ML-HSE06 hybrid DFT predicts that K2TeBr6 [Fm-3m] has an estimated bandgap energy of 2.45 eV.
ML-HSEsol predicts that LiMo3Se3 [P6_3/m] has an estimated bandgap energy of 0.00 eV.
ML-HSE06 hybrid DFT predicts that K6HgAs2Te [P2/m] has an estimated bandgap energy of 1.48 eV.
ML-HSE06 hybrid DFT gives La7Mn2PtSN6 [C2/m] an estimated bandgap energy of 0.00 eV.